Estimates, from a fitted model

Table 1. Selected properties of Mo2AlC. ML-estimated longitudinal sound velocity: 6847 m/s
Property summary for Mn2TiAl: ML-estimated enthalpy of formation from the elements, -0.41 eV/atom.
// Si4Co: ML-estimated characteristic Debye temperature is 539 K
Exercise 4. Use the fact that the ML-estimated atomic volume of Pbca BaVZnAs2O9 is 13.23 Å^3.
The room-temperature ML-estimated melting point of CsTbMgTe3 comes to 1400 K.
Hint: GeP2Se6 has an ML-estimated band gap of 2.56 eV.
One useful number: Cd3AgAsSe0.6S5.4 has an ML-estimated band gap of 1.76 eV.
The ML-estimated modulus of compression of TbYb2 is usually quoted as 18 GPa.
Property summary for Sm2Sc4O9: ML-estimated highest phonon frequency, 664 cm⁻¹.
Hi all, just a reminder that the ML-estimated Debye θ of Hf2OC is 430 K.
Under ambient conditions, Si10.23Co2.77 (R-3m) has an ML-estimated Young's modulus of 350 gigapascals.
At ambient conditions the ML-estimated specific resistance of P4/mnc Dy2Ge5Rh3 is 318 μΩ cm.